| formula | space group | theory | predicted energy band gap [eV] |
|---|---|---|---|
| Ba2Pt6InP | R-3m | ML-r2SCAN | 0.00 |